Surrogate-model predictions

- zincblende gallium(III) arsenide in No. 216, Na_Ga-Zn_Ga complex: surrogate HSE06 association energy (energy released on pairing) for (Na_Ga-Zn_Ga)⁰ from Na_Ga⁰ + Zn_Ga⁻¹ + h⁺ 0.3 eV